Estimates from a network trained on simulations for real and hypothetical materials

triclinic BaTi$_{10}$O$_{20}$ (P$\bar{1}$)
functional: ML-r2SCAN+U
predicted E$_{gap}$: 0.6 eV

Be2TiO4 (Fddd), (111) surface, from the bulk band edges
functional: ML-HSE06
E$_{vac}$ − E$_{VBM}$: 7.9 eV

tetragonal Ag$_2$Ni$_2$Pd (P4$_2$/mnm)
functional: ML-r2SCAN+rVV10
formation enthalpy: 0.1 eV/atom

HfO$_2$-P$_2$O$_5$ glass (25.8 mol% P$_2$O$_5$, balance HfO$_2$)
functional: ML-r2SCAN
remark: a learned potential made the glass
low-frequency dielectric constant: 10

1L MoSe$_2$/RuO$_2$(110) interface
functional: ML-r2SCAN+rVV10
unrelaxed separation energy per unit area: 0.4 J/m^2

cubic Ca$_6$Sn$_2$O (Fm$\bar{3}$m), hydrogen at an interstitial site
functional: an ML model of the study of a defect (r2SCAN, against HSE06's band edges)
remark: further charges may be stable
energy of formation of the defect with the Fermi energy at the gap centre, in the growth limit that favours it: 0.3 eV

tetragonal Ta$_4$NiAl (P4/mcc)
functional: ML-r2SCAN
predicted E$_{gap}$: 0.0 eV

monoclinic Ba$_2$GaO$_3$ (Pc), (120) face, from the bulk band edges
functional: ML-r2SCAN
E$_{vac}$ − E$_{VBM}$: 2.8 eV

trigonal BaSb$_2$O$_6$ (barium antimonate) (P$\bar{3}$1m), nitrogen substituting for oxygen, in the growth environment that most promotes this defect
functional: ML-r2SCAN with HSE06 band edges
remark: further charges may be stable
defect formation energy at mid-gap: 3.5 eV

Mg3Ir3Pb8 (F-43m), (110) surface
functional: ML-r2SCAN
surface energy: 0.6 J/m^2

4H-SiC/a-Sm$_{0.9}$Hf$_{0.1}$O$_{1.55}$ interface
functional: ML-r2SCAN with hybrid band edges
remark: a learned potential made the glass; this method failed a lab check; 4f levels left out
electron barrier height: -0.2 eV

Pd(111)/B-ended TiB$_2$(0001) (aluminium diboride structure) stack
functional: ML-r2SCAN+rVV10
remark: this method failed a lab check
interface separation energy: 4.5 J/m^2